Estimated by a model fitted to DFT

β-Ga₂O₃, (Fᵢ–Y(Ga)) defect complex by ML-predicted HSE06 => binding energy E_b (n-type limit, E_F = E_c, energy released on pairing) 0.76 eV
orthorhombic Si₂N₂O (Cmc2₁), interstitial carbon (Cᵢ) diffusion, q=0 by ML-r2SCAN => migration barrier 1.92 eV
bixbyite In₂O₃, (N(O)–Ag(In)) defect complex by ML-predicted HSE06 => binding energy E_b ((Ag(In)–N(O)) (q = +2) formed from Ag(In) (q = -1) + N(O) (q = +3), energy released on pairing) 3.37 eV
beta-Si₃N₄ (P6₃/m), (Naᵢ–Ge(Si)) defect complex by ML-predicted HSE06 => binding energy E_b ((Ge(Si)–Naᵢ) (q = +1) formed from Ge(Si) (q = 0) + Naᵢ (q = +1), energy released on pairing) 0.1 eV
monoclinic HfO₂ (P2₁/c), (Niᵢ–Cuᵢ) defect complex by surrogate HSE06 (remark: shallow levels aren't counted) => (-2/-3) level relative to the valence band maximum 5.63 eV
gallium arsenide (GaAs), (Si(As)–In(Ga)) defect complex by ML-estimated HSE06 => binding energy E_b (E_F = E_v + E_g/2, energy released on pairing) -0.04 eV
alpha-quartz SiO₂, (Li(Si)–Cu(Si)) defect complex by estimated HSE06 (remark: shallow levels aren't counted) => (-4/-5) level relative to the valence band maximum 5.24 eV
zircon-type HfSiO₄, (Sr(Si)–Al(Hf)) defect complex by surrogate HSE06 => binding energy E_b (E_F = E_v + E_g/2, energy released on pairing) 0.01 eV
aluminum arsenide (AlAs), interstitial lanthanum (Laᵢ) diffusion, q=+3 by ML-predicted r2SCAN => migration barrier 1.54 eV
tetragonal SrTiO₃, (In(Sr)–Ga(Ti)) defect complex by ML-estimated HSE06 => binding energy E_b (E_F = E_v + E_g/2, energy released on pairing) 0.03 eV
2H-MoS₂ (P6₃/mmc), (P(S)–In(Mo)) defect complex by estimated HSE06 => binding energy E_b ((In(Mo)–P(S)) (q = 0) formed from In(Mo) (q = -1) + P(S) (q = -1) + 2 h⁺, energy released on pairing) 0.36 eV
baddeleyite (ZrO₂), (Beᵢ–C(O)) defect complex by ML-HSE06 (remark: shallow levels aren't counted) => (0/-2) level relative to the valence band maximum 5.07 eV
ZrSiO₄ (I4₁/amd), (Siᵢ–Hf(Si)) defect complex by ML-estimated HSE06 => binding energy E_b (neutral defects, energy released on pairing) 0.68 eV
aluminum nitride (AlN), (Sc(Al)–La(Al)) defect complex by ML-predicted HSE06 => binding energy E_b (p-type limit, E_F = E_v, energy released on pairing) 0.07 eV
theta-Al₂O₃, vanadium at an interstitial site complexed with vanadium at an interstitial site by surrogate HSE06 (remark: shallow levels aren't counted) => (+2/+1) level relative to the valence band maximum 4.33 eV
2H-WSe₂, (Vac(W)–Na(W)) defect complex by ML-predicted HSE06 => binding energy E_b ((Na(W)–Vac(W)) (q = -2) formed from Na(W) (q = -1) + Vac(W) (q = -1), energy released on pairing) 2.09 eV
copper oxide (Cu₂O) (Pn3̄m), (Ge(Cu)–Cl(O)) defect complex by ML-predicted HSE06 (remark: shallow levels aren't counted) => (+2/0) level relative to the valence band maximum 0.4 eV
3C-SiC, (Feᵢ–Vac(Si)) defect complex by ML-HSE06 (remark: shallow levels aren't counted) => (0/-1) level relative to the valence band maximum 2.05 eV
h-BN (P6₃/mmc), (In(B)–Ba(B)) defect complex by estimated HSE06 => binding energy E_b ((Ba(B)–In(B)) (q = +1) formed from Ba(B) (q = +1) + In(B) (q = 0), energy released on pairing) 1.33 eV
diamond cubic Si (Fd-3m), interstitial Mn next to interstitial N by estimated HSE06 => binding energy E_b ((Mnᵢ–Nᵢ) (q = +1) formed from Mnᵢ (q = +1) + Nᵢ (q = 0), energy released on pairing) 2.12 eV
CuAu-type InGaAs₂, (Cu(Ga)–C(In)) defect complex, ordered mixed crystal by estimated HSE06 => binding energy E_b (neutral defects, energy released on pairing) 1.12 eV
tetragonal SnO (P4/nmm), interstitial tungsten (Wᵢ) diffusion, q=+2 by ML-estimated r2SCAN => migration barrier 1.2 eV
gallium nitride (GaN), (Y(Ga)–Sn(Ga)) defect complex by ML-predicted HSE06 => binding energy E_b ((Sn(Ga)–Y(Ga)) (q = +1) formed from Sn(Ga) (q = +1) + Y(Ga) (q = 0), energy released on pairing) -0.03 eV
rutile GeO₂, (As(Ge)–Ag(Ge)) defect complex by surrogate HSE06 => binding energy E_b (neutral defects, energy released on pairing) 3.56 eV